Estimates from a network trained on simulations for real and hypothetical materials (not calculations)

[ML-r2SCAN] CoFe₇NO (No. 123): maximum on-site magnetic moment = 3.0 μ_B
[ML-r2SCAN] AgBaFTe (No. 129), neutral vacant barium site, Ba-rich: unrelaxed E_form = 7 eV
[ML-r2SCAN] Ba2Zn3Ga4Mg (P-4m2): longitudinal wave velocity = 4.0 km s⁻¹
[ML-r2SCAN] Co₂La₃P₃Si₂ (No. 139): DOS at EF = 0.41 per eV per atom
[ML-r2SCAN] BiIr₂Mn (No. 225): magnetization = 0.79 T
[ML-r²SCAN+U and HSE06] K2Nb2AsPCl2O10 (Pm): ionic contribution to the dielectric constant = 9
[ML-r2SCAN] TaNbAg2P4 (Pmma): bulk modulus B = 129 GPa
[ML-r²SCAN+rVV10] Rb7Ce6TaAg2S19 (Ama2), at 300 K: heat-capacity-weighted phonon–phonon linewidth in per cent of frequency = 4.6
[ML-r2SCAN] Sr4ScSi7Au4O24 (P21): C44 = 35 GPa
[ML-r2SCAN] GeNRh₃ (No. 65): vm = 3.0 km s⁻¹
[ML-r2SCAN] TbZn6 (P4/nbm): ε″(633 nm) = 27
[ML-r2SCAN] IrPt₂Si₂ (No. 12): Re(ε) at 633 nm = 5
[ML-r²SCAN+rVV10] Ag₂Mg₃Te₄ (No. 215), at 300 K: median heat-carrier lifetime = 22 ps
[ML-r2SCAN] Y3PtGa5 (P-62m): net magnetic moment μ = 0.00 μB/atom
[ML-r²SCAN and r²SCAN+rVV10] Bi₂Br₇K (No. 2): electronic contribution to the polarizability = 43 Å³ per formula unit
[ML-r2SCAN] InPRhSr (No. 38): C33 = 98 GPa
[ML-r2SCAN] Cu₂O₄P (No. 82): density = 4.6 g/cm^3
[ML-r2SCAN] Ag₉Al₃Ba (No. 12): CIELAB lightness L* = 87
[ML-HSE06] AuPa(PO4)2 (C2/m): estimated direct gap Eg^dir = 3.2 eV
[ML-r²SCAN+rVV10] Fm3̄m Al (111) on Cmmm Ta₅B₆ (010): junction contact potential = -1.2 eV
[ML-r²SCAN+rVV10] CuPd(110) on LiTaO3(10−10) (lithium niobate structure) (remark: this method failed a lab check): interfacial work of adhesion (bounded above by 2γ of the metal) = 1.1 J/m^2
[ML-r2SCAN] Zr4Sc5Pt5Au6 (P3m1): resistivity–mean free path product along the worst axis = 40 ×10⁻¹⁶ Ω m²
[ML-r2SCAN] SiTiY (No. 187): ε2^inter(0.75 eV) = 25
[ML-r2SCAN] Cu₅Pd₅Pt₂ (No. 12): resistivity × MFP along the best axis = 10 ×10⁻¹⁶ Ω m²
[ML-r²SCAN shifted to the HSE06 gap] F₈MgY₂ (No. 42): estimated absorption onset relative to the band gap = 0.22 eV
[ML-r²SCAN+U shifted to the HSE06 gap] Na2La2PuBi2IrO12 (P21/m): direct-transition absorption coefficient α(589 nm) = 10 per μm
[ML-DD-RSH-CAM] magnesium fluoride (No. 62), vacant fluorine site (remark: further charges may be stable): E_CBM - E(0/−) = 2.2 eV
[ML-r2SCAN] PtOs2 (P-6m2): bulk modulus B = 329 GPa
[ML-r²SCAN+rVV10] ZnAl2Te2Se2 (C2), at 300 K: phonon thermal diffusivity = 5 mm²/s
[ML-r2SCAN] YHfNi2Si2 (P-6m2): C33 = 182 GPa
[ML-r²SCAN+rVV10] Ba₇Bi₃ (No. 139): density = 5.8 g/cm^3
[ML-r2SCAN] Ca₂₆O₅₄Sr (No. 139): S-wave velocity VS = 3.8 km s⁻¹